Output of a DFT surrogate.

We ran ML-r²SCAN+rVV10 on the rhombohedral NdAlO3(0001)/cubic Pt(111) interface (remark: this method failed a lab check) and found that its ideal work of separation (W_sep) is 1.49 J/m^2.
We ran ML-r²SCAN+rVV10 on Sr3Te2S (010) in Cc, No. 9 and found that its γ_surf is 0.52 J/m^2.
When a Tm vacancy in Tm3ScS6 in Ia-3, No. 206 (in the growth that favours it most) is calculated with ML-r²SCAN+rVV10 with HSE06 band edges (remark: further charges may be stable), the midgap formation energy is 2.48 eV.
When Cu2Ni3Ge5Au10O20 in Pban, No. 50 is calculated with ML-r²SCAN+U, the effective mass of a hole (m*_h) is 1.56 m0.
When LiKAgCl3 in P21/m, No. 11 is calculated with ML-r²SCAN+rVV10, the effective mass of a hole (m*_h) is 3.4 m0.
We ran ML-DFT (r2SCAN) on PrMg2Cu9 in P63/mmc, No. 194 and found that its E_form is -0.13 eV atom⁻¹.
We ran ML-DFT (r2SCAN) on VMo5Sn2 in P-4m2 and found that its bulk elastic modulus is 221 GPa.
We ran ML-hybrid DFT (HSE06) on NaLa5Te8 in I-4, No. 82 and found that its high-frequency dielectric constant is 9.4.
We ran ML-r²SCAN+rVV10 on the Y(0001)/1L-WSSe (S side down) junction and found that its W_ad (unrelaxed) is 2.24 J/m^2.
We ran ML-r²SCAN+rVV10 with HSE06 band edges on P4/mmm TiAl(101) on Pnma LaInO3(100) (remark: this method failed a lab check) and found that its n-type SBH is 0.62 eV.
When La9Cu16P3Ru8 in P4/mmm, No. 123 is calculated with ML-DFT (r2SCAN), the estimated bandgap energy is 0.00 eV.
When SrRh4Ir2 in P42/mnm, No. 136 is calculated with ML-DFT (r2SCAN), the E_form is -0.11 eV atom⁻¹.
When amorphous La0.38Nb0.26Ti0.23Ta0.13O2.005 is calculated with ML-r²SCAN with HSE06's shift (remark: a learned potential made the glass; this method failed a lab check), the estimated optical band gap E_g from the Tauc plot is 4.49 eV.
We ran ML-DFT (r2SCAN) on NaLa4AuO8 in Cmmm and found that its high-frequency dielectric constant is 4.45.
We ran ML-DFT (PBEsol) on Co2Rh5Ir2 in Fd-3m, No. 227 and found that its ρ(300 K) is 17.8 μΩ·cm.
When amorphous AlSiPbOxNy (Al:Si:Pb = 46:41:13, O:N = 70:30) is calculated with ML-r²SCAN+rVV10 (remark: a learned potential made the glass), the formation energy is -2.35 eV atom⁻¹.
When MgPd2Cu2 (13-1) in C2/m, No. 12 is calculated with ML-DFT (r2SCAN), the E_ads(N) from r2SCAN is 0.97 eV.
We ran ML-DFT (r2SCAN) on a dilute Mo solute in ω-hafnium and found that its enthalpy of solution from the pure element is 1.03 eV.
When a neutral N vacancy in Ca4TiN4 in P-1, No. 2 (N-rich) is calculated with ML-DFT (r2SCAN), the formation energy E_f is 3.49 eV.
When SmMgBi in Pnma, No. 62 is calculated with ML-DFT (r2SCAN), the ρ(300 K) is 60 μΩ·cm.
We ran ML-DFT (r2SCAN) on Cs2BaPu2O7 (001) in I4/mmm, No. 139 and found that its γ_surf is 0.16 J/m^2.
When Na4Si2S5 (111) in P-1, No. 2 is calculated with ML-DFT (r2SCAN), the γ_surf is 0.31 J/m^2.
We ran ML-DD-RSH-CAM on a N vacancy in GdNbSiN4 in P21/c, No. 14 (remark: further charges may be stable) and found that its (-1/0) defect level above the top of the valence band is 3.09 eV.
When amorphous In41Zn38Ni21 oxide is calculated with ML-r²SCAN with HSE06's shift (remark: a learned potential made the glass; this method failed a lab check), the estimated optical band gap E_g from the Tauc plot is 2.11 eV.